Estimated by a model fitted to DFT

Task: estimate the ML-estimated r2SCAN+rVV10 result for Pm-3m Cu3Au(100) on P3112 V6C5(0001).
Answer: work of separation 4.28 J/m²

Task: estimate the ML-estimated r2SCAN+rVV10 result for the delafossite PtCoO2(0001)/trigonal MgBr2(0001) interface (remark: this method failed a lab check: work of separation).
Answer: work of separation 0.91 J/m²

Task: estimate the ML-estimated r2SCAN+rVV10 result for CuPd(110) on a MgCO3(10−14) substrate (remark: this method failed a lab check: a work of adhesion's change between two substrates).
Answer: work of separation 0.59 J/m²

Q: What does ML-estimated r2SCAN+rVV10 give for the cubic Sc4C3(100)/orthorhombic K2PtS2(001) interface?
A: The work of separation is 1.3 J/m².

Q: What does ML-estimated r2SCAN+rVV10 give for the tetragonal BaCu2O2(001)/tetragonal SrS2(001) interface?
A: The work of separation is 1.28 J/m².

Task: estimate the ML-estimated r2SCAN+rVV10 result for the rhombohedral RbHoS2(0001)/tetragonal LuVO4(100) interface.
Answer: work of separation 0.26 J/m²

Q: What does ML-estimated r2SCAN+rVV10 give for Nb(110) on CaCO3(10−14) (calcite structure) (remark: this method failed a lab check: a work of adhesion's change between two substrates)?
A: The work of separation is 0.95 J/m².

Q: What does ML-estimated r2SCAN+rVV10 give for the orthorhombic Hf3AlN(001)/hexagonal Zr(0001) interface?
A: The work of separation is 3.89 J/m².